Machine-learning estimates, not calculations

a Fm-3m Co2FeAl(110)/P-62m Pd2Ge(10-10) stack was studied in ML-estimated r2SCAN+rVV10, where its work of separation equals 3.41 J/m².
Fd-3m Ge(110) on Pnma LaScO3(100) was studied in ML-estimated r2SCAN+rVV10, where its work of separation equals 1.39 J/m².
an I4/mcm CuAl2(211)/Fm-3m NiSi2(111) stack was studied in ML-estimated r2SCAN+rVV10, where its work of separation equals 2.17 J/m².
I41/amd Sn(110) on I4/mmm Ba2ZnN2(101) was studied in ML-estimated r2SCAN+rVV10 (remark: this method failed a lab check: work of separation), where its work of separation equals 0.62 J/m².
Within ML-estimated r2SCAN+rVV10, an Im-3m Li(110)/Fddd SrN6(011) stack (remark: this method failed a lab check: work of separation) is found to have a work of separation of 0.74 J/m².
a Pmmn TaNi3(010)/Pm-3m MgPd(100) stack was studied in ML-estimated r2SCAN+rVV10, where its work of separation equals 3.81 J/m².
Within ML-estimated r2SCAN+rVV10, a Fd-3m YRh2(110)/Fd-3m HfMo2(110) stack is found to have a work of separation of 5.58 J/m².
an I4/mmm In(101)/Fd-3m Ge(110) stack was studied in ML-estimated r2SCAN+rVV10 (remark: this method failed a lab check: work of separation), where its work of separation equals 1.36 J/m².
Within ML-estimated r2SCAN+rVV10, a Cmcm HfGe2(010)/Pm-3m SrMg(100) stack is found to have a work of separation of 2.02 J/m².
Within ML-estimated r2SCAN+rVV10, a R-3 La4Ti3O12(0001)/P-3m1 Tm2O2S(0001) stack is found to have a work of separation of 1.1 J/m².
Cmc21 Ge2ON2(100) on P63/mmc MoSe2(0001) was studied in ML-estimated r2SCAN+rVV10, where its work of separation equals 0.43 J/m².
Within ML-estimated r2SCAN+rVV10, Fm-3m Yb(111) on P-3m1 MgO2H2(0001) (remark: this method failed a lab check: work of separation) is found to have a work of separation of 0.46 J/m².